Properties predicted by machine learning for materials that may not exist (not simulated directly):

ML-r²SCAN run on BaSc5Zn6 [Immm] finished: predicted electronic band gap = 0.0 eV